Machine-learning estimates, not calculations

Nb2AlC(0001) [P63/mmc]/IrSi(101) [Pnma] stack | ML-estimated r2SCAN+rVV10 | work of separation 4.8 J/m²
Fm-3m Co2MnAl(111) on Pm-3n W(111) | ML-estimated r2SCAN+rVV10 | work of separation 6.3 J/m²
PtGe(001) [Pnma]/TiC(100) [Fm-3m] stack | ML-estimated r2SCAN+rVV10 | work of separation 2.3 J/m²
Pd(001) coating on Ti-ended aluminium diboride-structured TiB2(0001) | ML-estimated r2SCAN+rVV10 (remark: this method has passed no lab check, and failed one on pairs that react) | work of separation 6.1 J/m²